cubic BaSnO3(100) on an orthorhombic Sr2In2O5(100) substrate by ML-r2SCAN+rVV10 (remark: this method failed a lab check) => work of separation 2.02 J/m²
rhombohedral As(0001) on an antifluorite Rh2P(110) substrate by ML-r2SCAN+rVV10 (remark: this method failed a lab check) => work of separation 1.65 J/m²